Neural-network predictions for materials that may not exist (not first-principles results).

ML-r2SCAN+rVV10 run on AgRbO (I4/mmm) finished: frequency of the highest longitudinal optical (LO) mode at the Γ point = 544 cm^-1
ML-DFT (r2SCAN) run on V2BeO6 (R-3) finished: frequency of the highest longitudinal optical (LO) mode at the Γ point = 1101 cm^-1
ML-DFT (r2SCAN) run on Y2O2CN2 (P63/mmc) finished: frequency of the highest longitudinal optical (LO) mode at the Γ point = 2239 cm^-1
ML-DFT (r2SCAN) run on MgSrSeS (P4/nmm) finished: frequency of the highest longitudinal optical (LO) mode at the Γ point = 368 cm^-1
ML-DFT (r2SCAN) run on RbBrO4 (Pnma) finished: frequency of the highest longitudinal optical (LO) mode at the Γ point = 927 cm^-1
ML-DFT (r2SCAN) run on AlScY2S6 (R3) finished: frequency of the highest longitudinal optical (LO) mode at the Γ point = 401 cm^-1
ML-r2SCAN+rVV10 run on ScOF (Pmmn) finished: frequency of the highest longitudinal optical (LO) mode at the Γ point = 750 cm^-1
ML-r2SCAN+rVV10 run on BiPbBSe4 (P21) finished: frequency of the highest longitudinal optical (LO) mode at the Γ point = 762 cm^-1
ML-r2SCAN+U run on Ni2BiBP2O10 (P21/m) finished: frequency of the highest longitudinal optical (LO) mode at the Γ point = 1219 cm^-1
ML-DFT (r2SCAN) run on MgCaSrP2 (P3m1) finished: frequency of the highest longitudinal optical (LO) mode at the Γ point = 366 cm^-1
ML-r2SCAN+rVV10 run on ScBi3S6 (R-3) finished: frequency of the highest longitudinal optical (LO) mode at the Γ point = 340 cm^-1
ML-DFT (r2SCAN) run on HfCrSc2S6 (R3) finished: frequency of the highest longitudinal optical (LO) mode at the Γ point = 370 cm^-1
ML-DFT (r2SCAN) run on ZnGdPO (R-3m) finished: frequency of the highest longitudinal optical (LO) mode at the Γ point = 526 cm^-1
ML-r2SCAN+U run on Sn2Sr2IClO4 (P-1) finished: frequency of the highest longitudinal optical (LO) mode at the Γ point = 642 cm^-1
ML-DFT (r2SCAN) run on SrPbAsF (P4/nmm) finished: frequency of the highest longitudinal optical (LO) mode at the Γ point = 311 cm^-1
ML-DFT (r2SCAN) run on ZrMnSe3 (C2/m) finished: frequency of the highest longitudinal optical (LO) mode at the Γ point = 250 cm^-1
ML-DFT (r2SCAN) run on SnGaNa (F-43m) finished: frequency of the highest longitudinal optical (LO) mode at the Γ point = 200 cm^-1
ML-DFT (r2SCAN) run on C14H14O2 (P-1) finished: frequency of the highest longitudinal optical (LO) mode at the Γ point = 3335 cm^-1
ML-DFT (r2SCAN) run on CdB4O7 (Pmn21) finished: frequency of the highest longitudinal optical (LO) mode at the Γ point = 1327 cm^-1
ML-DFT (r2SCAN) run on As2O5 (Pmmn) finished: frequency of the highest longitudinal optical (LO) mode at the Γ point = 1000 cm^-1
ML-r2SCAN+U run on FeYF6 (R-3) finished: frequency of the highest longitudinal optical (LO) mode at the Γ point = 621 cm^-1
ML-r2SCAN+rVV10 run on AcAs2 (P21/c) finished: frequency of the highest longitudinal optical (LO) mode at the Γ point = 229 cm^-1
ML-r2SCAN+rVV10 run on SnBaS2 (P21/m) finished: frequency of the highest longitudinal optical (LO) mode at the Γ point = 324 cm^-1
ML-r2SCAN+U run on InFeH6 (P-31c) finished: frequency of the highest longitudinal optical (LO) mode at the Γ point = 2033 cm^-1